Estimates for ideal, clean interfaces

[ML-estimated r2SCAN+rVV10] I-42d CuGaS2(110) on Fm-3m K2S(110): interfacial work of separation = 0.71 J m⁻²
[ML-estimated r2SCAN+rVV10] P63/mcm Hf5Si3(0001) on P63/mmc MnTe(10-10) (remark: this method failed a lab check: work of separation): interfacial work of separation = 1.96 J m⁻²
[ML-estimated r2SCAN+rVV10] fcc Al (111)/B20 PdGa (111) interface: interfacial work of separation = 2.81 J m⁻²
[ML-estimated r2SCAN+rVV10] cubic Ir (110)/δ-UO₃ (100) interface (remark: this method failed a lab check: work of separation): interfacial work of separation = 1.41 J m⁻²
[ML-estimated r2SCAN+rVV10] Pbcn Mo2C(111) on P-6m2 NbN(10-11): interfacial work of separation = 4.3 J m⁻²
[ML-estimated r2SCAN+rVV10] Pm-3m LaZn(100) on Pnnm CrB4(101): interfacial work of separation = 3.31 J m⁻²
[ML-estimated r2SCAN+rVV10] Pm-3m MgAu(110) on F-43m GaSb(110) (remark: this method failed a lab check: work of separation): interfacial work of separation = 0.98 J m⁻²
[ML-estimated r2SCAN+rVV10] hexagonal YB₂ (101̄1)/orthorhombic LiC (011) interface (remark: this method failed a lab check: work of separation): interfacial work of separation = 1.01 J m⁻²
[ML-estimated r2SCAN+rVV10] cubic LaRh₂ (110)/cubic GaAs (100) interface (remark: this method failed a lab check: work of separation): interfacial work of separation = 2.76 J m⁻²
[ML-estimated r2SCAN+rVV10] orthorhombic Ti₉Se₂ (010)/cubic antiperovskite Ca₃PN (100) interface (remark: this method failed a lab check: work of separation): interfacial work of separation = 1.84 J m⁻²
[ML-estimated r2SCAN+rVV10] monoclinic Ni₃Sn₄ (001)/cubic GeTe (110) interface (remark: this method failed a lab check: work of separation): interfacial work of separation = 1.18 J m⁻²
[ML-estimated r2SCAN+rVV10] hexagonal Cd (101̄0)/cubic AuZn (110) interface: interfacial work of separation = 1.66 J m⁻²
[ML-estimated r2SCAN+rVV10] fcc Al (100)/trigonal MgO₂H₂ (0001) interface (remark: this method failed a lab check: work of separation): interfacial work of separation = 0.32 J m⁻²
[ML-estimated r2SCAN+rVV10] cubic MgPd (110)/hexagonal Mo₂GaC (0001) interface: interfacial work of separation = 3.55 J m⁻²
[ML-estimated r2SCAN+rVV10] hexagonal Mg (101̄0)/rhombohedral ScCl₃ (0001) interface (remark: this method failed a lab check: work of separation): interfacial work of separation = 0.16 J m⁻²
[ML-estimated r2SCAN+rVV10] tetragonal CuAu (110)/cubic GaN (110) interface (remark: this method failed a lab check: work of separation): interfacial work of separation = 1.77 J m⁻²
[ML-estimated r2SCAN+rVV10] Ce (111) on a Nb-ended aluminium diboride-type NbB₂ (0001) substrate (remark: this method has passed no lab check, and failed one on pairs that react): interfacial work of separation = 3.48 J m⁻²
[ML-estimated r2SCAN+rVV10] L12 NbRh₃ (100)/CrB-type NiB (110) interface: interfacial work of separation = 4.24 J m⁻²
[ML-estimated r2SCAN+rVV10] cubic Pd₁₃Te₃ (100)/fcc Co (111) interface: interfacial work of separation = 3.06 J m⁻²
[ML-estimated r2SCAN+rVV10] P63/mmc Ti2GaC(0001) on P21/c La2Si2O7(011) (remark: this method failed a lab check: work of separation): interfacial work of separation = 1.78 J m⁻²
[ML-estimated r2SCAN+rVV10] cubic CoSi₂ (111)/L12 NbRh₃ (110) interface: interfacial work of separation = 4.29 J m⁻²
[ML-estimated r2SCAN+rVV10] Pa-3 PdSb2(100) on Fm-3m Cu(111): interfacial work of separation = 1.86 J m⁻²
[ML-estimated r2SCAN+rVV10] Fm-3m PtSn2(110) on P42/mnm RuO2(100): interfacial work of separation = 1.23 J m⁻²
[ML-estimated r2SCAN+rVV10] fcc Au (110)/tetragonal V₈N (110) interface: interfacial work of separation = 4.37 J m⁻²